crystal	space group	method	estimated band gap [eV]
Bi2Ti3O9	Pnn2	ML-r2SCAN	2.6
YMg6Ni6	Immm	ML-r2SCAN	0.0
CaYCo2Sb2	F-43m	ML-r2SCAN+rVV10	0.0
YAl22Si6BO48	Pm	ML-r2SCAN	5.4
ScAu3C3	P-4c2	ML-r2SCAN	0.0
SrAu2GaAs	P21/m	ML-r2SCAN+rVV10	0.0
Ba2Zn4Pd3Ga	P-4m2	ML-r2SCAN	0.0
Cs2SnH12N6	R-3	ML-r2SCAN+rVV10	3.1